A fitted model's guesses for materials that may not exist (not simulated directly).

We ran ML-r2SCAN meta-GGA on Y$_2$PdMg$_7$ (P$\bar{4}$m2) and found that its plasma frequency is 4.5 eV.

We ran ML-r2SCAN+rVV10 on the MgF$_2$(101)/In(101) interface (remark: this method failed a lab check) and found that its work of separation is 0.3 J/m².

We ran ML-HSE06 hybrid DFT on $\mathrm{V_{Pd}}$ in Rb$_2$Pd$_3$S$_4$ (Fddd) (remark: further charges may be stable) and found that its transition level above valence band (0/-1) is 1.1 eV.

When IrPtBi6 (C2/m) is calculated with ML-r2SCAN+rVV10, the predicted band gap is 0.0 eV.

We ran ML-r2SCAN meta-GGA on V6Ni16Si7 (Fm-3m) and found that its phonon-limited resistivity at 300 K is 109 μΩ cm.

We ran ML-r2SCAN meta-GGA on the BaCu/amorphous HfO$_2$ interface (remark: a learned potential made the glass) and found that its unrelaxed work of separation is 2.2 J/m².

When a-(HfO$_2$)$_{0.44}$(TiO$_2$)$_{0.42}$(MgO)$_{0.14}$ is calculated with ML-r2SCAN with HSE06's shift (remark: a learned potential made the glass; this method failed a lab check), the predicted Tauc gap is 4.3 eV.

When Ca8Mg4MoW3O24 (I4/m) is calculated with ML-r2SCAN meta-GGA, the static permittivity is 29.

We ran ML-RPBE on a protactinium(V) oxide(110) slab (C2/m) and found that its adsorption energy of H2O by RPBE is -0.5 eV.

We ran ML-r2SCAN+U on an InMoO$_4$(10$\bar{1}$2) slab (P$\bar{3}$m1) (from the bulk band edges) and found that its ionization energy is 7.1 eV.

We ran ML-r2SCAN+rVV10 on tetragonal MnPd(101) on an orthorhombic ScAlN$_2$(100) [wurtzite (11-20)] substrate (remark: this method failed a lab check) and found that its work of separation is 2.1 J/m².

We ran ML-HSEsol on CsCd$_{17}$Zn$_{17}$InSe$_{36}$ (P1) and found that its energy of formation is -0.8 eV/atom.